* Y6P2Te3Se [C2/m]: ML-hybrid DFT (HSE06) predicted band gap 0.00 eV
* monoclinic InNiY [C2/m]: ML-DFT (r2SCAN) plasma energy ħω_p 3.60 eV
* 1L GaS on a NiSi$_2$(110) electrode: ML-r²SCAN+rVV10 with HSE06 band edges (remark: this method failed a lab check) n-type barrier height 1.08 eV
* crystalline Fe$_3$Lu gate on a-HfO$_2$: ML-DFT (r2SCAN) (remark: a learned potential made the glass; this method failed a lab check) effective work function 3.69 eV
* crystalline HfTi gate on a-HfO$_2$: ML-DFT (r2SCAN) (remark: a learned potential made the glass) W$_{sep}$ (unrelaxed) 4.27 J/m2
* amorphous 59HfO$_2$-31.7SiO$_2$-9.3La$_2$O$_3$ (mol%): ML-r²SCAN with HSE06's shift (remark: a learned potential made the glass; this method failed a lab check) predicted optical band gap E$_g$ from the Tauc plot 5.84 eV
* La2AlCoSb [P4/mmm]: ML-DFT (r2SCAN) heat of formation -0.70 eV per atom
* a-S$_{27}$Se$_{73}$: ML-r²SCAN+rVV10 (remark: a learned potential made the glass) formation energy per atom (E$_{form}$) 0.10 eV per atom
* tetragonal Ta$_2$BaRb$_2$O$_7$ [I4/mmm]: ML-DFT (r2SCAN) heat of formation -2.98 eV per atom
* cubic TcMo [Pm$\bar{3}$m], (100) facet: ML-DFT (r2SCAN) workfunction 3.72 eV
* Zn2PbO4 [Imma], O vacancy: ML-DD-RSH-CAM (remark: further charges may be stable) (+1/0) thermodynamic transition level above the valence band edge 2.25 eV
* Nb$_2$AlC contact on Si(001), with Te segregation: ML-DFT (r2SCAN) interfacial energy per unit area (γ$_{int}$) 0.79 J/m2